Estimates for ideal, clean interfaces

Sr(001) on Pd2Si(10−11) (Fe2P structure) by estimated r2SCAN+rVV10 (remark: this method has passed no lab check, and failed one on pairs that react) → work of separation (WoS) 2.04 J m-2
Pm-3m TaIr3(111) on Fm-3m SrTe(100) by estimated r2SCAN+rVV10 (remark: this method failed a lab check: work of separation) → work of interfacial separation 1.43 J m-2
Pr(0001) on PaN(111) by estimated r2SCAN+rVV10 → work of interfacial separation 2.42 J m-2
I-42d SiO2(001) on P212121 Ag2GeO3(001) by estimated r2SCAN+rVV10 → work of interfacial separation 2.14 J m-2
YB2(10-10) on NiB(111) by estimated r2SCAN+rVV10 → work of interfacial separation 4.41 J m-2
Ti(0001) on SrO-ended SrTiO3(001) (cubic perovskite structure) by estimated r2SCAN+rVV10 (remark: this method failed a lab check: a work of adhesion's change between two substrates) → work of separation (WoS) 1.62 J m-2
C-terminated WC(0001)–Ti(0001) interface by estimated r2SCAN+rVV10 (remark: this method has passed no lab check, and failed one on pairs that react) → work of separation (WoS) 10.04 J m-2
P6222 NbSi2(10-11) on P2/c InTaO4(010) by estimated r2SCAN+rVV10 (remark: this method failed a lab check: work of separation) → work of interfacial separation 1.83 J m-2
TiC(001)–Y(0001) interface by estimated r2SCAN+rVV10 (remark: this method has passed no lab check, and failed one on pairs that react) → work of separation (WoS) 2.75 J m-2
Fm-3m NdSe(100) on Fd-3m MgRh2O4(100) by estimated r2SCAN+rVV10 (remark: this method failed a lab check: work of separation) → work of interfacial separation 3.97 J m-2
ScB2(10−11)–Pt(111) interface by estimated r2SCAN+rVV10 (remark: this method has passed no lab check, and failed one on pairs that react) → work of separation (WoS) 4.19 J m-2
HfRu(110) on SrSe(100) by estimated r2SCAN+rVV10 (remark: this method failed a lab check: work of separation) → work of interfacial separation 1.11 J m-2
Li(100) on AgScO2(11-20) by estimated r2SCAN+rVV10 (remark: this method failed a lab check: work of separation) → work of interfacial separation 1.72 J m-2
ThN(100) on Dy(0001) by estimated r2SCAN+rVV10 → work of interfacial separation 2.16 J m-2
Nb3Si2(110) on Ti5Al2C3(0001) by estimated r2SCAN+rVV10 → work of interfacial separation 4.13 J m-2
ilmenite-type CaSnO3(0001) on Rb2Se(111) by estimated r2SCAN+rVV10 → work of interfacial separation 1 J m-2